This document contains no calculations or measurements, only machine-learned estimates of what each named method would give. Some random noise has been added.

ML-predicted HSE06 puts the binding energy (positive if they attract) (between neutral defects) for selenium on the silicon site neighboring a chromium interstitial defect in zinc blende SiGe (ordered alloy) at 0.2 eV.
The value we adopt for the ML-predicted HSE06 E<sub>bind</sub> (neutral defects, energy released on pairing) of W on Ge's site next to interstitial Co in alpha-quartz GeO2 (P3121) is 3.38 eV.
The ML-predicted r2SCAN value of the interfacial segregation energy for a single lithium interstitial at the plane of contact between Mo<sub>3</sub>Ge (A15) and Ge(110) (remark: an idealized interface) is -0.85 eV.
ML-predicted r2SCAN predicts the interfacial segregation energy for interstitial vanadium at the plane of contact between Sr<sub>5</sub>Ge<sub>3</sub> (relaxed from COD 8101451) and Si(110) (remark: an idealized interface) to be about -1.8 eV.
The value we adopt for the ML-predicted HSE06 total binding energy (fully separated minus clustered, neutral charge states throughout) of the BiTe3V cluster in diamond cubic silicon is 10.2 eV.
Evaluating the binding energy Eb for neutral defects (> 0 is attractive) for the Ag(Si)–S(Si) complex in zinc-blende SiGe (an ordered alloy) with ML-predicted HSE06 gives 1.3 eV.
For the relaxed work of separation (impurity left on the energetically preferred surface) for TiN(001) (rock salt structure) coated with Au(111), with chlorine at 0.42 monolayer coverage at the boundary (remark: not checked against measurements), the ML-predicted r2SCAN value is about 0.01 J/m^2.
As for Ag on Si's site next to interstitial Sc in diamond cubic Si (Fd-3m), the binding energy (positive if they attract) (between neutral defects) with ML-predicted HSE06 comes out at 2.1 eV.
For a vacancy of O next to Nb on Ti's site in tetragonal SrTiO3 (I4/mcm), ML-predicted HSE06 gives the binding energy (neutral pair from neutral constituents, positive means attraction) as about -0.2 eV.
